# Predictions of a model fitted to DFT for materials that may not exist

In₀.₅₆₂₅Ga₀.₄₃₇₅As₀.₀₆₂₅Sb₀.₉₃₇₅/In₀.₁₂₅Al₀.₈₇₅Sb heterojunction grown on InAs(001)
functional: ML-HSE06 + spin-orbit coupling
remark: this method failed a lab check
barrier height for holes going from the first layer to the second layer: 0.47 eV

Y₂ZnS₄ thiospinel, Y–Zn antisite pair, charge: 0
functional: ML-r2SCAN+rVV10
total energy change on exchanging the positions of two nearby atoms: 1.47 eV

Na₂ZnCeF₈ in P2₁/c
functional: ML-r2SCAN
heat of formation: -3.36 eV atom⁻¹

(201)-oriented CsLaF₄ surface in Pnma, from the bulk band edges
functional: ML-r2SCAN
ionization potential: 7.75 eV